Predictions of a model fitted to DFT (not calculations).

rhombohedral BaVO3 (space group R-3), native vanadium interstitial, in the growth that favours it most / ML-r²SCAN with HSE06 band edges (remark: further charges may be stable) / formation energy ΔEf with the Fermi level at the center of the bandgap 1.97 eV